Estimates, from a fitted model

Columns: ML-estimated thermal conductivity [W m⁻¹ K⁻¹]; ML-estimated enthalpy of formation from the elements [eV atom⁻¹]; ML-estimated hardness H [HV]; ML-estimated Debye temperature [kelvin]
MgIn2Te4 1.36 -0.59 160 167
Zr0.75Sc0.25O1.926 2.98 -3.80 1200 583
Ba0.7Mn0.3O 1.59 -2.66 420 295
CeSbTe2O 0.73 -1.55 210 179
Rb0.15Li0.85F 2.96 -3.16 100 503
MgEu 19.0 -0.15 66 188
GaHf6KCl15 1.22 -1.89 270 189
Fm-3m Yb3AsO7 3.08 -3.14 1000 404
F-43m Al2FeS4 2.72 -1.15 380 384
Cr1.13Sn0.2Ge0.8 1.94 -0.09 470 403
Ia-3d Y3Co5O12 8.0 -2.37 1600 571
CoAsO 10.6 -0.98 1300 497
Sm(ORb)3 1.10 -2.23 190 216
TiHg3Te2Cl6 0.398 -0.97 67 135
Dy4Ge3Bi4O18 1.53 -2.40 662 343
Y3Ho (#12) 10.5 -0.08 48 213